Estimates for ideal, clean interfaces

Q: What does ML-predicted r2SCAN+rVV10 give for hexagonal ScB$_{2}$(0001) on a trigonal Ac$_{2}$O$_{3}$(0001) substrate (remark: this method failed a lab check: work of separation)?
A: The W$_{sep}$ is 2.07 J/m^2.

Task: estimate the ML-predicted r2SCAN+rVV10 result for the Rh(001)/rutile-structured TiO$_{2}$(101) interface (remark: this method failed a lab check: a work of adhesion's change between two substrates).
Answer: W$_{sep}$ 1.85 J/m^2

Task: estimate the ML-predicted r2SCAN+rVV10 result for Fd-3m TiW(110) [bcc (110)] on P-4m2 CdZnTe2(112) [zincblende (110)] (remark: this method failed a lab check: work of separation).
Answer: W$_{sep}$ 2.07 J/m^2

Task: estimate the ML-predicted r2SCAN+rVV10 result for I4/m Ti5Se4(100) on Fd-3m ZnAl2S4(110) (remark: this method failed a lab check: work of separation).
Answer: W$_{sep}$ 0.61 J/m^2

Task: estimate the ML-predicted r2SCAN+rVV10 result for C2/c BiVO4(11-1) on Pmmm KAuO2(001).
Answer: W$_{sep}$ 0.44 J/m^2

Q: What does ML-predicted r2SCAN+rVV10 give for NaCl-type LaBi(100) on a rhombohedral MgAl$_{2}$Se$_{4}$(0001) substrate (remark: this method failed a lab check: work of separation)?
A: The W$_{sep}$ is 0.26 J/m^2.

Q: What does ML-predicted r2SCAN+rVV10 give for hexagonal VP(10-10) on a tetragonal TaO$_{2}$(110) substrate?
A: The W$_{sep}$ is 1.37 J/m^2.

Q: What does ML-predicted r2SCAN+rVV10 give for P21/m TiS3(001) on R-3m NaTlO2(10-14)?
A: The W$_{sep}$ is 0.32 J/m^2.

Task: estimate the ML-predicted r2SCAN+rVV10 result for the Ru(0001)/MoSi$_{2}$(001) interface (remark: this method has passed no lab check, and failed one on pairs that react).
Answer: W$_{sep}$ 4.68 J/m^2

Q: What does ML-predicted r2SCAN+rVV10 give for face-centered cubic Ag(111) on an orthorhombic LaGaO$_{3}$(110) substrate (remark: this method failed a lab check: work of separation)?
A: The W$_{sep}$ is 0.6 J/m^2.

Q: What does ML-predicted r2SCAN+rVV10 give for Pnma GeSe(001) on P21/m TiS3(001)?
A: The W$_{sep}$ is 0.22 J/m^2.

Task: estimate the ML-predicted r2SCAN+rVV10 result for α-Ti$_{3}$AlC$_{2}$(0001) on a hexagonal Hf$_{5}$Si$_{3}$(0001) substrate.
Answer: W$_{sep}$ 4.23 J/m^2